These calculated values have been blurred a little, so none is exact.

Applied to La on InGaAs2(001) (remark: this method failed a lab check: a barrier's change between two contacts on one III–V crystal; this method failed a lab check: a barrier's change between two nitrides or other such compounds on Si or Ge), approximate r²SCAN with HSE06 band edges gives the Schottky barrier height for holes as about 1.21 eV.
The (2+/0) thermodynamic transition level above the valence band edge that approximate DFT (r2SCAN) assigns to Si on Ga's site next to Sn on Ga's site in InGaZnO4 (P2/m, an ordered alloy) (remark: at or just beyond a band edge in HSE06) is about 2.10 eV.
System: Mo migration by the vacancy mechanism in Au (Fm-3m, fcc, on Au's site, paired with a vacancy of Au); functional: approximate DFT (r2SCAN); vacancy formation energy (VFE): 0.52 eV.
For C on O's site next to S on O's site in α-quartz SiO2 (P3221), the binding energy of the complex (neutral defects, positive if bound) at the approximate hybrid DFT (HSE06) level of theory is 0.73 eV.
The approximate hybrid DFT (HSE06) prediction for the binding energy of the complex (Fermi level at the host's own trapped hole's level, positive if bound) of carbon at the oxygen position neighboring titanium at the zirconium position (C_O–Ti_Zr) in m-zirconium oxide (remark: the host may rearrange around C_O–Ti_Zr(+6); C_O–Ti_Zr(+6) may not be converged; C_O(+6) may not be converged; the host may rearrange around Ti_Zr(+2)) is 0.57 eV.
If you need the 3D migration barrier for diffusion of arsenic-site tellurium via arsenic vacancies in zinc blende boron monoarsenide (F-43m, cubic, doubly negative) (remark: In r2SCAN the search met a form with two or more host atoms on other elements' sites, 8.0 eV under the path's top; The r2SCAN search in 64 sites also met a path whose top is at only about 7.8 eV; The program warned of excitonic_instability at the lowest form or on the highest hop, so an electronic state may not be the lowest), approximate DFT (r2SCAN) gives about 9.3 eV.
This section concerns migration of the arsenic interstitial in β-trisilicon tetranitride (P6_3/m, hexagonal, singly positive), whose migration energy along [0 0 1] in approximate DFT (r2SCAN) is 0.25 eV.
Evaluating the binding energy of the complex (neutral defects, positive if bound) for iron at the gallium position neighboring lithium at the gallium position (Fe_Ga–Li_Ga) in beta-gallia (C2/m, monoclinic) with approximate hybrid DFT (HSE06) gives about 0.36 eV.
For a Cr(110) (Im-3m)/BaTe3(100) (P-42_1m) stack (remark: this method failed a lab check: a barrier's change between two metals on one substrate), the approximate r²SCAN+rVV10 with HSE06 band edges Schottky barrier height for holes is 0.64 eV.
Modelling Ag in the Ir matrix (T = 850 K) with approximate DFT (r2SCAN), one finds that the segregation free energy at grain boundaries (ΔF_seg) is about -0.6 eV.
Note on C on O's site next to a vacancy of O in beta-Ga2O3 (C2/m) (remark: C_O–v_O(+6) may not be converged; the host may rearrange around C_O–v_O(+6); C_O(+5) may not be converged): binding energy of the complex (Fermi level at the host's own trapped hole's level, positive if bound) with approximate hybrid DFT (HSE06) is about -2.11 eV.
For C in place of As at the interface of In0.5Al0.5As on In0.5Ga0.5As(001) (1.44×10¹⁴ per cm²), approximate hybrid DFT (HSE06) gives the energy at the As site in the second atomic layer of In0.5Al0.5As relative to the main interface site as -0.01 eV.
Going by approximate r²SCAN+rVV10 with HSE06 band edges, the conduction band step from Bi2Se3 to WSi2N4 for the WSi2N4/Bi2Se3 vdW heterojunction should be about 2.23 eV.
Our approximate hybrid DFT (HSE06) estimate of the segregation energy from bulk Si0.75Ge0.25 for an interstitial bromine impurity at the film-substrate interface of Si0.75Ge0.25 on Si(001) (1.69×10¹⁴ per cm²) (remark: the alloy is an ordered stand-in) is 0.0 eV.
[approximate hybrid DFT (HSE06)] The migration energy in the (0 0 1) plane for migration of the silicon interstitial in bulk 2H-tungsten(IV) selenide (P6_3/mmc, hexagonal, net charge 0) is about 1.76 eV.
For the valence band step from BaO2 to La3TaO7 of Cmcm La3TaO7(100) on I4/mmm BaO2(001), approximate r²SCAN+rVV10 with HSE06 band edges yields 0.02 eV.
